Estimates for ideal, clean interfaces

Compound	Theory	Remark	Interface separation energy [J/m2]
ZrTe3(001) (P2_1/m) on a TiSi2(111) (Fddd) substrate	surrogate r2SCAN+rVV10	-	0.63
R-3m PtTe(0001) on C2/c CaAl4O7(100)	surrogate r2SCAN+rVV10	this method failed a lab check: work of separation	0.4
TaRu(101) (P4/mmm) on a Ta2GaC(0001) (P6_3/mmc) substrate	surrogate r2SCAN+rVV10	-	5.18
Pb3O4(100) (Pbam) on a LaYO3(100) (Pnma) substrate	surrogate r2SCAN+rVV10	-	1.11
Ti3AlC2(0001) (P6_3/mmc) on a 6H SiC(0001)A substrate	surrogate r2SCAN+rVV10	this method failed a lab check: work of separation	5.19
R-3m Bi4Se3(0001) on P63/mmc WS2(0001)	surrogate r2SCAN+rVV10	this method failed a lab check: work of separation	0.33
TaAs(101) (I4_1md) on a Nb2B3(010) (Cmcm) substrate	surrogate r2SCAN+rVV10	-	3.64
ScB2(0001) (P6/mmm) on a V3Ge(111) (Pm-3n) substrate	surrogate r2SCAN+rVV10	-	5.64